IrPS (space group P2<sub>1</sub>3, No. 198), fluorine at the sulfur position, in the growth that favours it most | ML-r²SCAN with HSE06 band edges (remark: further charges may be stable) | defect formation energy at the valence band maximum (q = -1): 4.77 eV
YLiTeS (space group P21/c), Mg on Y's site, in the growth that favours it most | ML-r²SCAN with HSE06 band edges (remark: further charges may be stable) | defect formation energy at the valence band maximum (q = -1): 1.71 eV
chalcopyrite BeGeP<sub>2</sub>, boron at the germanium position, in the growth that favours it most | ML-r²SCAN with HSE06 band edges (remark: further charges may be stable) | defect formation energy at the valence band maximum (q = -1): 1.53 eV
Ga2SiSe (space group I-42d), Pr on Ga's site, in the growth that favours it most | ML-r²SCAN with HSE06 band edges (remark: further charges may be stable) | defect formation energy at the valence band maximum (q = -1): 5.04 eV
Y<sub>3</sub>InS<sub>6</sub> (space group R3, No. 146), indium-on-yttrium antisite defect, in the growth that favours it most | ML-r²SCAN with HSE06 band edges (remark: further charges may be stable) | defect formation energy at the valence band maximum (q = -1): 2.97 eV
Al<sub>3</sub>GaP<sub>4</sub> (space group P-43m, No. 215), tellurium at the phosphorus position, in the growth that favours it most | ML-r²SCAN+rVV10 with HSE06 band edges (remark: further charges may be stable) | defect formation energy at the valence band maximum (q = -1): 4.32 eV
Ta<sub>2</sub>Pt<sub>2</sub>SnSi (space group Pm, No. 6), tantalum-site vacancy, in the growth that favours it most | ML-r²SCAN with HSE06 band edges (remark: further charges may be stable) | defect formation energy at the valence band maximum (q = -1): 3.28 eV
BeZnTe<sub>2</sub> (space group P-4m2, No. 115), iron at the zinc position, in the growth that favours it most | ML-r²SCAN+rVV10 with HSE06 band edges (remark: further charges may be stable) | defect formation energy at the valence band maximum (q = -1): 1.91 eV
Li<sub>2</sub>CdSiTeSe<sub>3</sub> (space group Cm, No. 8), iodine at the tellurium position, in the growth that favours it most | ML-r²SCAN+rVV10 with HSE06 band edges (remark: further charges may be stable) | defect formation energy at the valence band maximum (q = -1): 3.79 eV
YP5O14 (space group C2/c), Si on O's site, in the growth that favours it most | ML-r²SCAN with HSE06 band edges (remark: further charges may be stable) | defect formation energy at the valence band maximum (q = -1): 9.09 eV
ScInTe<sub>3</sub> (space group Cmc2<sub>1</sub>, No. 36), zirconium at the scandium position, in the growth that favours it most | ML-r²SCAN+rVV10 with HSE06 band edges (remark: further charges may be stable) | defect formation energy at the valence band maximum (q = -1): 1.77 eV
Ba2GeO4 (space group P21/c), N on O's site, in the growth that favours it most | ML-r²SCAN with HSE06 band edges (remark: further charges may be stable) | defect formation energy at the valence band maximum (q = -1): 4.95 eV
LaBi<sub>3</sub>Se<sub>6</sub> (space group P2<sub>1</sub>/m, No. 11), tin at the bismuth position, in the growth that favours it most | ML-r²SCAN+rVV10 with HSE06 band edges (remark: further charges may be stable) | defect formation energy at the valence band maximum (q = -1): 1.06 eV
Cd4Al6MoO16 (space group I-43m), interstitial H, in the growth that favours it most | ML-r²SCAN with HSE06 band edges (remark: further charges may be stable) | defect formation energy at the valence band maximum (q = -1): 5.98 eV
Ag<sub>2</sub>MgGeS<sub>4</sub> (space group Pmn2<sub>1</sub>, No. 31), antimony at the germanium position, in the growth that favours it most | ML-r²SCAN with HSE06 band edges (remark: further charges may be stable) | defect formation energy at the valence band maximum (q = -1): 2.57 eV
Zn<sub>2</sub>GeSiAs<sub>4</sub> (space group I-4, No. 82), interstitial hydrogen atom, in the growth that favours it most | ML-r²SCAN with HSE06 band edges (remark: further charges may be stable) | defect formation energy at the valence band maximum (q = -1): 2.73 eV
HgDyPTe (space group R3m, No. 160), nitrogen at the tellurium position, in the growth that favours it most | ML-r²SCAN+rVV10 with HSE06 band edges (remark: further charges may be stable) | defect formation energy at the valence band maximum (q = -1): 2.76 eV
Cu<sub>2</sub>HgGeSeS<sub>3</sub> (space group Cm, No. 8), yttrium at the sulfur position, in the growth that favours it most | ML-r²SCAN with HSE06 band edges (remark: further charges may be stable) | defect formation energy at the valence band maximum (q = -1): 3.71 eV
Ca5Hf2N6 (space group C2/m), Hf vacancy, in the growth that favours it most | ML-r²SCAN with HSE06 band edges (remark: further charges may be stable) | defect formation energy at the valence band maximum (q = -1): 6.58 eV
Y<sub>3</sub>AlO<sub>6</sub> (space group R-3, No. 148), tin at the aluminum position, in the growth that favours it most | ML-r²SCAN with HSE06 band edges (remark: further charges may be stable) | defect formation energy at the valence band maximum (q = -1): 5.80 eV
HgBe2S3 (space group Cc), Br on S's site, in the growth that favours it most | ML-r²SCAN+rVV10 with HSE06 band edges (remark: further charges may be stable) | defect formation energy at the valence band maximum (q = -1): 4.85 eV
ErBi2O4Cl (space group P4/mmm), Sn on Bi's site, in the growth that favours it most | ML-r²SCAN with HSE06 band edges (remark: further charges may be stable) | defect formation energy at the valence band maximum (q = -1): 3.12 eV
Sr3Ga2As4 (space group C2/c), interstitial As, in the growth that favours it most | ML-r²SCAN with HSE06 band edges (remark: further charges may be stable) | defect formation energy at the valence band maximum (q = -1): 1.65 eV
Y2NiSnSe6 (space group C2/m), Al on Sn's site, in the growth that favours it most | ML-r²SCAN+rVV10 with HSE06 band edges (remark: further charges may be stable) | defect formation energy at the valence band maximum (q = -1): 1.11 eV
LaCuTeS (space group P2<sub>1</sub>/c, No. 14), fluorine at the sulfur position, in the growth that favours it most | ML-r²SCAN with HSE06 band edges (remark: further charges may be stable) | defect formation energy at the valence band maximum (q = -1): 3.54 eV
CuNb(PO<sub>4</sub>)<sub>2</sub> (space group P2<sub>1</sub>/m, No. 11), iron at the copper position, in the growth that favours it most | ML-r²SCAN with HSE06 band edges (remark: further charges may be stable) | defect formation energy at the valence band maximum (q = -1): 3.35 eV
Pb<sub>2</sub>NbO<sub>2</sub>(SeO<sub>3</sub>)<sub>2</sub>Cl (space group P2<sub>1</sub>, No. 4), fluorine at the oxygen position, in the growth that favours it most | ML-r²SCAN with HSE06 band edges (remark: further charges may be stable) | defect formation energy at the valence band maximum (q = -1): 3.85 eV
LiCuCoSnTe4 (space group I-4), Al on Sn's site, in the growth that favours it most | ML-r²SCAN+rVV10 with HSE06 band edges (remark: further charges may be stable) | defect formation energy at the valence band maximum (q = -1): 0.64 eV
TlScS<sub>2</sub> (space group Pnma, No. 62), interstitial hydrogen atom, in the growth that favours it most | ML-r²SCAN+rVV10 with HSE06 band edges (remark: further charges may be stable) | defect formation energy at the valence band maximum (q = -1): 2.92 eV
Hf<sub>3</sub>ZrO<sub>8</sub> (space group P1, No. 1), aluminum at the hafnium position, in the growth that favours it most | ML-r²SCAN with HSE06 band edges (remark: further charges may be stable) | defect formation energy at the valence band maximum (q = -1): 3.83 eV
Ca<sub>2</sub>Ge<sub>3</sub>O<sub>8</sub> (space group C2/m, No. 12), calcium-site vacancy, in the growth that favours it most | ML-r²SCAN with HSE06 band edges (remark: further charges may be stable) | defect formation energy at the valence band maximum (q = -1): 5.84 eV
MgAl<sub>2</sub>Se<sub>4</sub> (space group R-3m, No. 166), copper at the magnesium position, in the growth that favours it most | ML-r²SCAN+rVV10 with HSE06 band edges (remark: further charges may be stable) | defect formation energy at the valence band maximum (q = -1): 1.62 eV